Estimated by a model fitted to DFT

ML-predicted HSE06 predicts that diffusion of interstitial I in monoclinic hafnia (q = -1) has a migration barrier of 1.66 eV. ML-HSE06 gives N at the Si position neighboring Ca at the Si position in 4H-silicon carbide [P63mc, no. 186] a binding energy (positive if they attract) (Ca_Si(-2) + N_Si(+1) → Ca_Si–N_Si(-1)) of 1.96 eV. estimated HSE06 gives Y at the Ga position neighboring C at the Ga position in hexagonal gallium(III) nitride (remark: shallow levels aren't counted) a transition level above valence band (+2/+1) of 0.35 eV. surrogate HSE06 predicts that Ge at the Mo position neighboring Ca at the Mo position in molybdenite (molybdenum disulphide) [P63/mmc, no. 194] has a binding energy (positive if they attract) (Ca_Mo(-1) + Ge_Mo(0) → Ca_Mo–Ge_Mo(-1)) of 0.74 eV. surrogate HSE06 gives interstitial Fe neighboring Fe at the Ga position in beta-gallium(III) oxide a binding energy (positive if they attract) (Fe_Ga(-1) + Fe_i(0) → Fe_Ga–Fe_i(-1)) of 0.43 eV. ML-r2SCAN gives Ti migration by the interstitial mechanism in Y2O3 [Ia-3] (bixbyite, charge +1) a migration barrier of 1.65 eV. estimated r2SCAN predicts that diffusion of interstitial Nb in rock-salt magnesia (q = +2) has a migration barrier of 1.44 eV. estimated HSE06 predicts that interstitial K neighboring a substitutional S impurity in C (carbon) [Fd-3m, no. 227] has a binding energy (positive if they attract) (S_C(-1) + K_i(+1) → S_C–K_i(0)) of 2.46 eV. ML-estimated HSE06 predicts that Sr at the Ga position neighboring Ag at the Ga position in zinc-blende gallium(III) arsenide [F-43m, no. 216] has a binding energy (positive if they attract) (Ag_Ga(0) + Sr_Ga(+1) → Ag_Ga–Sr_Ga(+1)) of 0.44 eV. ML-predicted HSE06 gives diffusion of interstitial Pd in bulk 2H-tungsten disulphide (q = +2) a migration barrier of 1.04 eV. surrogate HSE06 gives interstitial Ni neighboring As at the O position in alpha-quartz germania (remark: shallow levels aren't counted) a transition level above valence band (+3/+2) of 0.97 eV. surrogate HSE06 predicts that a Zn monovacancy neighboring Si at the Zn position in zinc-blende ZnS (remark: shallow levels aren't counted) has a transition level above valence band (0/-2) of 3.21 eV. ML-estimated HSE06 gives Mo at the Zr position neighboring Ba at the Zr position in monoclinic zirconium dioxide [P21/c, no. 14] (remark: shallow levels aren't counted) a transition level above valence band (-1/-2) of 3.71 eV. ML-predicted HSE06 gives W at the Sn position neighboring Ge at the Sn position in romarchite (stannous oxide) a binding energy (positive if they attract) (Ge_Sn(0) + W_Sn(+2) → Ge_Sn–W_Sn(+2)) of -0.04 eV. ML-predicted r2SCAN predicts that diffusion of interstitial Cr in corundum aluminum oxide (q = +1) has a migration barrier of 3.22 eV. ML-estimated HSE06 predicts that Cl on Se's site next to interstitial Co in 2H-WSe2 [P63/mmc] has a binding energy (positive if they attract) (between neutral defects) of 0.36 eV.